Read every value below as a machine-learned estimate of what the stated method would give, not as a calculation or measurement. Some random noise has been added.

In surrogate HSE06, the binding energy (cost of moving the two defects far apart, all species neutral) associated with a pair of adjacent defects in monolayer MoSe2 comprising an adsorbed Ta atom and N at a site normally held by Se is 1.4 eV.
Result for a defect pair in bulk 2H-MoS2 with N at an interstitial site next to an interstitial O atom, surrogate HSE06 level, pair binding strength (energy by which the neutral pair lies below its separate neutral constituents): about 1.2 eV.
For the defect-pair binding energy (all species neutral, positive for attraction) of the Au interstitial with the Te_As substitutional defect as its nearest neighbour in InGaAs2 (P-4m2), surrogate HSE06 yields 0.23 eV.
If surrogate HSE06 is used for a complex of P on the Se sublattice and Sr occupying one Mo site at nearest-neighbour separation in monolayer MoSe2, the resulting association energy (energy released on pairing, with all species neutral) is about 0.36 eV.
Surrogate HSE06 puts the association energy (energy released on pairing, with all species neutral) for one Re atom in place of a host Ga atom adjacent to the La_Ga substitutional defect in In0.5Ga0.5As, with In and Ga in alternate (001) planes (the real alloy is mostly random) at about 0.49 eV.
For the binding energy (drop in energy from two distant neutral defects to one neutral pair) for the nearest-neighbour pair of the V_O defect and Nb on the Al sublattice in Al2O3 (C2/m), the surrogate HSE06 value is 1.0 eV.
We report the surrogate HSE06 binding energy (separated minus paired, all defects neutral) for one vanadium atom in place of a host Mo atom and an extra Ru atom between lattice sites in adjacent positions in the MoS2 (P63/mmc) lattice as 1.3 eV.
What does surrogate HSE06 give for the binding energy of zircon, ZrSiO4 containing the O vacancy and the V_O defect as nearest neighbours (remark: all defects neutral)? about 1.0 eV.
In surrogate HSE06, the binding energy (energy released when two neutral defects form a neutral pair) associated with GeO2 (P42/mnm) containing Br substituting for O and the Hf_i defect as nearest neighbours is -1.2 eV.
Applied to the 1NN complex of one Hf atom in place of a host W atom with Bi occupying one S site in bulk 2H-WS2, surrogate HSE06 gives the binding energy (cost of moving the two defects far apart, all species neutral) as 0.27 eV.
This section concerns the first-neighbour pair formed by a vacant Al site and the Sn-on-Al substitution in α-Al2O3, whose defect-pair binding energy (all species neutral, positive for attraction) in surrogate HSE06 is 7.38 eV.
The surrogate HSE06 prediction for the pairwise binding energy of a defect pair in SrTiO3 with the Mn_i defect next to an interstitial Cl atom (remark: all defects neutral) is 3.59 eV.
For a system consisting of a complex of a single S interstitial and Hf occupying one Be site at nearest-neighbour separation in BeO (P63mc), the surrogate HSE06 pair stabilization energy (energy saved by combining two neutral defects into a neutral complex) is 5.2 eV.
Evaluating the binding energy for the nearest-neighbour pair of the Ge-on-Ca substitution and interstitial W in fluorite CaF2 (remark: all defects neutral) with surrogate HSE06 gives 1.9 eV.
Using surrogate HSE06, we find that the pairwise binding energy for a single Zn vacancy immediately neighbouring one W atom in place of a host In atom in InGaZnO4 (P2/m) (remark: all defects neutral) is 2.3 eV.
